Calculated results with some random noise added

- polar orthorhombic HfO2 (space group Pca2_1), complex of an interstitial H atom and a Si-on-Hf substitution (H_i–Si_Hf): approximate HSE06 binding energy (positive if they attract) (Fermi level at the conduction band's bottom) -0.58 eV
- GaN, complex of an interstitial Li atom and a Fe-on-Ga substitution (Li_i–Fe_Ga): approximate HSE06 binding energy (positive if they attract) (Fe_Ga(0) + Li_i(+1) → Fe_Ga–Li_i(+1)) -0.1 eV
- α-Al2O3 (space group R-3c), La on Al's site next to La on Al's site: approximate HSE06 binding energy (positive if they attract) (Fermi level at the conduction band's bottom) 0.33 eV